Estimates, from a fitted model

Columns: ML-estimated thermal conductivity [W m⁻¹ K⁻¹]; ML-estimated Debye temperature [K]; ML-estimated compression modulus [GPa]
Li2YbSmF8: 2.59, 375, 76
SbRuPt: 11.1, 251, 191
K2Mg2Si6O15: 2.33, 517, 63
Sr2CdSb2: 0.97, 211, 37.4
Fm-3m Li0.36Sb0.5Se2.64: 0.76, 172, 22.1
K2PSe4Ag: 0.54, 165, 20.7
I222 BaAg2SiSe4: 0.477, 176, 41.0
SeCuBi: 0.88, 146, 37.6
Ru2.4V0.6O5: 4.99, 489, 227
P-43m Cu3TiS3.69Se0.31: 3.11, 306, 53
Sr3AlCd6Sb7: 1.09, 196, 42.2
BaMgGe2O6: 2.66, 409, 84
CsAg5S3: 0.228, 164, 39.2
K2Cr3P3: 5.00, 279, 39.5
Yb2Ti2S7: 1.07, 303, 75
Rb2Cd3W2S8: 1.35, 168, 21.4